La5Co5O13Br in C2/m | ML-r²SCAN+U | electron effective mass 2.9 m_e